Estimates, from a fitted model

ML-estimated band gap [electron volts]:
La3Y10ScSi2S25: 2.31
MoSn2O5: 2.28
Tl2C8S7: 2.65
Yb2Se2O7: 3.83
Te0.7S0.3: 0.98
LiGaSe1.5S0.5: 3.35
Tl2Zn3S4: 2.50
Cs0.08Rb0.92LaSe2: 3.17
MgCo3Mo3Se7S3: 0.61
Zn0.94Cd0.06O: 3.05
AgInSe1.85S0.15: 1.32
In0.96Lu0.04Bi2S4Cl: 1.52
Cs1.6Rb0.4VAgS4: 1.76
NaAlW2O8: 4.22
LiFe0.94La0.06O2: 2.07
Ca3.57Nd0.43Bi3: 0.37